Rough figures, taken from calculations and perturbed at random.

The donor level (+/0) above E_v for the point defect Ti_Hf in hafnon (HfSiO4), according to approximate hybrid DFT (HSE06), is -0.35 eV.
Note on the Mg_B–Si_B complex in h-BN (remark: the host may rearrange around Mg_B–Si_B(-1); the host may rearrange around Mg_B–Si_B(-2)): double acceptor level (-/2-) above E_v with approximate DFT (r2SCAN) is 3.99 eV.
For the O_N–V_B complex in c-BN, approximate PBE0 gives the double acceptor level (-/2-) above E_v as 3.60 eV.
Turning to the point defect V_O in α-BeO (remark: some electrons of v_O(-4) may be the host's own; v_O(-4) has rearranged away from the named sites; v_O(-4) may not be converged; the host may rearrange around v_O(-4)), the approximate DFT (r2SCAN) transition level (2-/4-) above E_v amounts to about 7.7 eV.
The predicted transition level (0/2-) above E_v for the P_Si–Ti_Si complex in beta-Si3N4, using approximate hybrid DFT (HSE06), is 4.5 eV.
Based on approximate DFT (r2SCAN), the transition level (-/3-) above E_v for N on O's site next to Ta on Hf's site in HfO2 (Pca21) (remark: some electrons of N_O–Ta_Hf(-3) may be the host's own) is estimated at 4.87 eV.
At the approximate DFT (r2SCAN) level, the acceptor level (0/-) above E_v for the As_Ga–Zn_Ga complex in ZB GaAs is 0.47 eV.
The approximate hybrid DFT (HSE06) prediction for the double donor level (2+/+) above E_v of the S_Si–O_i complex in diamond cubic Si (#227) is 0.1 eV.
If you need the transition level (-/3-) above E_v for the C_O–Sc_Hf complex in ordered Hf0.5Zr0.5O2 (#7, an ordered alloy), approximate PBE0 gives 3.36 eV.
The acceptor level (0/-) above E_v that approximate hybrid DFT (HSE06) assigns to the P_Se–Ta_W complex in 2H-WSe2 is about 0.64 eV.
For reference, the approximate hybrid DFT (HSE06) transition level (0/2-) above E_v for the N_O–Cu_i complex in monoclinic HfO2 (#14) (remark: the host may rearrange around N_O–Cu_i(-2)) is 5.6 eV.
Question: For the Si_Hf–Ta_Hf complex in monoclinic HfO2 (#14) (remark: some electrons of Si_Hf–Ta_Hf(-2) may be the host's own; some electrons of Si_Hf–Ta_Hf(-3) may be the host's own), what is the triple acceptor level (2-/3-) above E_v in approximate hybrid DFT (HSE06)? Answer: about 5.4 eV.
